Estimates for ideal, clean interfaces

Pm-3m BaNbO3(110) on Fm-3m LiI(110) by surrogate r2SCAN+rVV10 (remark: this method failed a lab check: work of separation) → work of separation 1.32 J/m²
P6_3/mmc Pt2B (0001) on P-3m1 AgScSe2 (0001) by surrogate r2SCAN+rVV10 (remark: this method failed a lab check: work of separation) → work of separation 1.59 J/m²
6H SiC (10-10) on Pnma Sr2Ge (100) by surrogate r2SCAN+rVV10 → work of separation 2.01 J/m²
R-3m Sb(0001) on I-42m Cu2ZnGeS4(110) by surrogate r2SCAN+rVV10 (remark: this method failed a lab check: work of separation) → work of separation 0.38 J/m²
Fd-3m LaNi2(110) on Fm-3m Cu(110) by surrogate r2SCAN+rVV10 → work of separation 3.59 J/m²
Pnma ZrPtGe (001) on I4_1md TaAs (103) by surrogate r2SCAN+rVV10 → work of separation 2.33 J/m²
R-3m NaLuS2 (10-14) on Cc Cu2GeSe3 (010) by surrogate r2SCAN+rVV10 → work of separation 0.59 J/m²
Pm-3m RuAl (111) on Pm-3m YMg (110) by surrogate r2SCAN+rVV10 → work of separation 3.79 J/m²
Pm-3m BaNbO3 (111) on P6/mmm ThNi2 (10-11) by surrogate r2SCAN+rVV10 → work of separation 2.68 J/m²
P4mm BaTiO3 (210) on R-3m TlBiTe2 (0001) by surrogate r2SCAN+rVV10 → work of separation 0.52 J/m²
P-3m1 MgI2(01-11) on R-3m RbYS2(11-20) by surrogate r2SCAN+rVV10 → work of separation 0.53 J/m²
Fm-3m Au (111) on Pm-3m ThTe (110) by surrogate r2SCAN+rVV10 → work of separation 2.24 J/m²
I4_122 CdAs2 (110) on Pnma SnS (100) by surrogate r2SCAN+rVV10 → work of separation 0.62 J/m²
I4_1/amd YSi2 (101) on Fm-3m Cu (100) by surrogate r2SCAN+rVV10 → work of separation 2.55 J/m²
Pm-3m Ti3AlC (100) on R-3m NaYS2 (0001) by surrogate r2SCAN+rVV10 (remark: this method failed a lab check: work of separation) → work of separation 0.53 J/m²
P2_1/m ZrTe3 (001) on C2/c ZrMo2O8 (001) by surrogate r2SCAN+rVV10 (remark: this method failed a lab check: work of separation) → work of separation 0.36 J/m²
R-3m LiPb (11-20) on I4/mmm Pt2Si (100) by surrogate r2SCAN+rVV10 → work of separation 1.9 J/m²
P63/mmc ZrNi3(0001) on Cmce Ba2PdF6(100) by surrogate r2SCAN+rVV10 (remark: this method failed a lab check: work of separation) → work of separation 1.6 J/m²
P4/mmm TiAl(101) on Fm-3m Co2MnSi(110) by surrogate r2SCAN+rVV10 → work of separation 4.14 J/m²
Pm-3m TiRu (100) on I-42m V3S (100) by surrogate r2SCAN+rVV10 → work of separation 4.47 J/m²
P6_3/mmc Ru (10-10) on Fm-3m ZrB12 (100) by surrogate r2SCAN+rVV10 → work of separation 4.73 J/m²
Cmcm ZrSi (010) on Pnma SrNbO3 (010) by surrogate r2SCAN+rVV10 → work of separation 1.76 J/m²
P6_3/mcm Hf5Ge3 (10-10) on P6_3/mmc Ta2GaC (0001) by surrogate r2SCAN+rVV10 → work of separation 4.49 J/m²
Fm-3m MgO (100) on Fm-3m K2PdCl6 (100) by surrogate r2SCAN+rVV10 → work of separation 0.27 J/m²